Machine-learning estimates for materials that may not exist (not simulated directly):

| Crystal | Space group | Functional | Remark | Estimated band-gap energy [eV] |
|---|---|---|---|---|
| Sc$_{6}$CoNi | #26 | ML-r2SCAN | - | 0.00 |
| Tb$_{3}$Ti$_{5}$O$_{12}$ | #230 | ML-r2SCAN | 4f levels left out | 0.06 |
| RbLiMnTe$_{2}$ | #119 | ML-r2SCAN+rVV10 | - | 2.09 |
| HgTiPt6 | P4/mmm | ML-r2SCAN | - | 0.00 |